The ML-estimated Poisson's ratio of Ni2.7Ir0.3Sn4 equals 0.32.